Machine-learning estimates, not calculations

hexagonal La₂O₃, Na_La-Hᵢ pair
functional: estimated hybrid DFT (HSE06)
binding energy (positive if they attract) (Na_La(-2) + H_i(+1) → Na_La–H_i(-1)): 0.71 eV

wurtzite AlN [P63mc], Ca on Al's site next to Se on N's site
functional: estimated hybrid DFT (HSE06)
binding energy (positive if they attract) (Ca_Al(+1) + Se_N(+1) → Ca_Al–Se_N(+2)): 1.07 eV

monoclinic HfO₂ [P2₁/c], B_Hf-Na_Hf pair
functional: estimated hybrid DFT (HSE06)
binding energy (positive if they attract) (B_Hf(0) + Na_Hf(-1) → B_Hf–Na_Hf(-1)): 1.65 eV

wurtzite ZnO [P63mc], interstitial O next to interstitial Zn
functional: estimated hybrid DFT (HSE06)
binding energy (positive if they attract) (O_i(0) + Zn_i(+2) → O_i–Zn_i(+2)): 0.38 eV

zinc-blende GaP [F-43m], Al on Ga's site next to In on Ga's site
functional: ML-predicted hybrid DFT (HSE06)
binding energy (positive if they attract) (Al_Ga(0) + In_Ga(0) → Al_Ga–In_Ga(0)): 0.02 eV

m-ZrO₂, Re_Zr-Hᵢ pair
functional: estimated hybrid DFT (HSE06)
binding energy (positive if they attract) (Re_Zr(+1) + H_i(+1) → Re_Zr–H_i(+2)): -0.03 eV

zinc-blende InP [F-43m], Se on P's site next to Ta on In's site
functional: ML-estimated hybrid DFT (HSE06)
binding energy (positive if they attract) (between neutral defects): 0.3 eV

corundum (Al₂O₃), Be_Al-Zr_Al pair
functional: ML-estimated hybrid DFT (HSE06)
binding energy (positive if they attract) (Fermi level at mid-gap): 0.81 eV

β-Si₃N₄ [P6₃/m], Sc_Si-Si_N pair
functional: ML-estimated hybrid DFT (HSE06)
binding energy (positive if they attract) (Sc_Si(-1) + Si_N(+1) → Sc_Si–Si_N(0)): 0.47 eV

zinc-blende GaAs [F-43m], P on Ga's site next to Te on As's site
functional: ML-predicted hybrid DFT (HSE06)
binding energy (positive if they attract) (Fermi level at the valence band's top): -0.96 eV

diamond cubic Si [Fd-3m], interstitial Cr next to interstitial Li
functional: ML-estimated hybrid DFT (HSE06)
binding energy (positive if they attract) (Fermi level at the conduction band's bottom): 0.34 eV

zinc-blende SiGe [F4̄3m], P_Si-Sr_Ge pair, an ordered alloy
functional: surrogate hybrid DFT (HSE06)
binding energy (positive if they attract) (P_Si(+1) + Sr_Ge(-2) → P_Si–Sr_Ge(-1)): 1.28 eV

alpha-quartz SiO₂, Ba_Si-Kᵢ pair
functional: ML-predicted hybrid DFT (HSE06)
binding energy (positive if they attract) (Ba_Si(-1) + K_i(+1) → Ba_Si–K_i(0)): 2.03 eV

4H-SiC [P63mc], Hf on C's site next to Sb on Si's site
functional: estimated hybrid DFT (HSE06)
binding energy (positive if they attract) (Fermi level at mid-gap): 0.25 eV

2H-WSe₂, Re_W-Re_W pair
functional: ML-predicted hybrid DFT (HSE06)
binding energy (positive if they attract) (Re_W(0) + Re_W(0) → Re_W–Re_W(0)): 0.47 eV

tetragonal ZrSiO₄ [I4₁/amd], Ge_Si-Siᵢ pair
functional: estimated hybrid DFT (HSE06)
binding energy (positive if they attract) (Ge_Si(0) + Si_i(+4) → Ge_Si–Si_i(+4)): 0.44 eV

anatase TiO₂ [I4₁/amd], Sn_Ti-Naᵢ pair
functional: estimated hybrid DFT (HSE06)
binding energy (positive if they attract) (Sn_Ti(0) + Na_i(+1) → Sn_Ti–Na_i(+1)): 0 eV

cubic In₂O₃, Be_In-Y_In pair
functional: ML-hybrid DFT (HSE06)
binding energy (positive if they attract) (Be_In(0) + Y_In(0) → Be_In–Y_In(0)): 0.28 eV

wurtzite GaN [P6₃mc], Zr_Ga-Hᵢ pair
functional: ML-predicted hybrid DFT (HSE06)
binding energy (positive if they attract) (Zr_Ga(+1) + H_i(+1) → Zr_Ga–H_i(+2)): -0.24 eV

CuAu-I ordered InGaAs₂, P_As-Sb_In pair, an ordered alloy
functional: ML-estimated hybrid DFT (HSE06)
binding energy (positive if they attract) (P_As(0) + Sb_In(+2) + 2 e⁻ → P_As–Sb_In(0)): -0.02 eV

h-BN, C_B-Kᵢ pair
functional: ML-predicted hybrid DFT (HSE06)
binding energy (positive if they attract) (C_B(0) + K_i(+1) → C_B–K_i(+1)): 0.3 eV

zincblende zinc sulfide [F-43m, No. 216], complex formed by Zn-site B and Zn-site Hf
functional: estimated hybrid DFT (HSE06)
binding energy (positive if they attract) (B_Zn(+1) + Hf_Zn(+2) → B_Zn–Hf_Zn(+3)): -0.53 eV

bixbyite Sc₂O₃, complex of a vacancy on the Sc sublattice and interstitial vanadium
functional: ML-hybrid DFT (HSE06)
binding energy (positive if they attract) (v_Sc(0) + vanadium_i(+3) → v_Sc–vanadium_i(+3)): 2.01 eV

α-quartz GeO₂, Ba_Ge-Liᵢ pair
functional: ML-estimated hybrid DFT (HSE06)
binding energy (positive if they attract) (between neutral defects): 4.81 eV

monoclinic InGaZnO₄ [P2/m], Mg_Ga-Oᵢ pair, an ordered alloy
functional: estimated hybrid DFT (HSE06)
binding energy (positive if they attract) (Fermi level at mid-gap): 0.25 eV

diamond-cubic Ge, Sb_Ge-Clᵢ pair
functional: ML-estimated hybrid DFT (HSE06)
binding energy (positive if they attract) (Sb_Ge(+1) + Cl_i(+1) → Sb_Ge–Cl_i(+2)): -0.3 eV

molybdenite (MoS₂) [P6₃/mmc], Zn_Mo-Fᵢ pair
functional: estimated hybrid DFT (HSE06)
binding energy (positive if they attract) (between neutral defects): 0.6 eV

C [Fd-3m], Ge on C's site next to interstitial Na
functional: ML-hybrid DFT (HSE06)
binding energy (positive if they attract) (between neutral defects): -0.12 eV

MgO [Fm-3m], S on O's site next to a vacancy of Mg
functional: ML-predicted hybrid DFT (HSE06)
binding energy (positive if they attract) (Fermi level at the valence band's top): 5.9 eV

β-Ga₂O₃ [C2/m], Clᵢ-Mnᵢ pair
functional: ML-predicted hybrid DFT (HSE06)
binding energy (positive if they attract) (Cl_i(+1) + Mn_i(+3) → Cl_i–Mn_i(+4)): -0.74 eV

monoclinic HfZrO₄ [Pc], Ca_Hf-Ca_Hf pair, an ordered alloy
functional: surrogate hybrid DFT (HSE06)
binding energy (positive if they attract) (Fermi level at the conduction band's bottom): -0.65 eV

tetragonal SrTiO3 [I4/mcm], Cu on Ti's site next to Mg on Sr's site
functional: surrogate hybrid DFT (HSE06)
binding energy (positive if they attract) (between neutral defects): 0.21 eV